Neural-network predictions for real and hypothetical materials (not first-principles results).

- Tl2CrSe4 (space group I-42m): ML-r2SCAN+SOC spin-splitting energy ΔE (CB) 2.1 meV
- Hf$_3$SrSe$_6$ (space group P6$_3$/mcm, hexagonal): ML-r2SCAN+rVV10 absorption cross section per particle volume (C$_{abs}$/V) for a small sphere immersed in water, 400 to 700 nm 6.32 μm²/μm³